Neural-network predictions for possibly hypothetical materials (not first-principles results).

compound & space group & system & functional & remark & result \\
\hline
Rb₂Y₂ZrSe₆ & C2/m & zirconium on the yttrium site, in the growth limit that most favours this defect & ML-r2SCAN with HSE06 band edges & further charges may be stable & formation energy ΔE_f with the Fermi level at the center of the bandgap -0.51 eV \\
Ti (0001)–CaO (001) (rock salt type) interface & - & - & ML-r2SCAN+rVV10 with HSE06 band edges & - & electron injection barrier 1.04 eV \\